Estimates, from a fitted model

For each compound: ML-estimated band gap [electron volts]; ML-estimated static dielectric constant; ML-estimated bulk modulus B [gigapascals]
K$_{2}$CoSe$_{10}$ = 1.43 9.9 19.1
RbZn$_{2}$BI$_{2}$O$_{3}$ = 5.34 5.3 25.3
NaTi$_{2}$N$_{3}$ = 1.47 36.6 128
Ba$_{2}$ScV$_{0.4}$Sb$_{0.6}$O$_{6}$ = 3.06 24.1 147
Ba$_{2}$Ca$_{2}$Sm$_{2}$Ti$_{2}$O$_{11}$ = 3.75 40.7 123
InAs$_{0.45}$Sb$_{0.55}$ = 0.11 15.8 53
GdTaN2O = 1.96 101 206
AgAl$_{0.95}$Ga$_{0.05}$Te$_{2}$ = 2.16 9.0 44.1
Li$_{9}$Ti$_{3}$NbTe$_{3}$O$_{22}$ = 3.42 18.8 104
MnAg$_{2}$SnS$_{4}$ (I$\bar{4}$2m) = 1.85 9.1 53
LaBiO$_{3}$ = 2.70 36.0 74
BaCaBiF = 0.97 15.2 37.3
CsTi0.37Mo1.63O6 = 2.96 16.1 41.4
NaSb$_{3}$PbS$_{6}$ = 1.56 58 29.1
LiEuSbS$_{3}$ = 1.45 18.8 37.1
Cs$_{5}$SnSb$_{3}$ = 0.80 11.3 13.8
KSmGe2S6 = 2.73 11.6 30.3
AsHgRbSe$_{3}$ = 1.83 13.8 18.6
NaGaSe2 = 2.93 11.9 30.9
ZnIn$_{2}$Se$_{3.4}$S$_{0.6}$ = 1.99 10.2 39.9
Eu$_{0.8}$Sr$_{0.2}$CoO$_{3}$ = 1.01 23.5 186
Cs$_{4}$Hg$_{0.3}$K$_{0.7}$S$_{4}$HO$_{0.5}$ (P2$_{1}$/c) = 2.12 8.1 15.6
RuSi$_{0.92}$Ge$_{0.08}$ (Pnma) = 0.34 46.3 210
BaCd$_{2}$Te$_{6}$Hg$_{3}$ = 0.91 19.1 32.4